Surrogate-model predictions for real and hypothetical materials (not simulated directly):

| compound | space group | method | effective hole mass [m_0] |
|---|---|---|---|
| rhombohedral MoOCl | R3̄m, No. 166 | ML-r2SCAN+rVV10 | 4.1 |
| rhombohedral ZrAg₂Cs₂Se₄ | R3m, No. 160 | ML-r2SCAN+rVV10 | 0.87 |
| monoclinic KHSe₃ | P2₁, No. 4 | ML-r2SCAN+rVV10 | 1.32 |
| monoclinic Ca₂VAs₃S₁₂ | C2/c, No. 15 | ML-r²SCAN | 2.97 |
| cubic EuNaFr₂Cl₆ | Pn3̄, No. 201 | ML-r2SCAN+rVV10 | 4.5 |
| monoclinic ordered Na₂Si₃As₁.₂P₁.₈ | P2/m, No. 10 | ML-r²SCAN | 1.00 |
| HgCr2O7 | P32 | ML-r2SCAN+rVV10 | 4.8 |
| orthorhombic C₄H₂₄B₂MgN₄ | P2₁2₁2, No. 18 | ML-r2SCAN+rVV10 | 7.4 |
| cubic BiB₃O₆ (BIBO) | Im3̄m, No. 229 | ML-r²SCAN | 1.59 |
| trigonal NiCuCsF₆ | P3̄1c, No. 163 | ML-r2SCAN+U | 29.7 |
| monoclinic Co₃Cd₂Sc₄Sb₃S₁₁ | C2/c, No. 15 | ML-r²SCAN | 2.05 |
| monoclinic RuScCaSrO₆ | P2₁, No. 4 | ML-r²SCAN | 4.1 |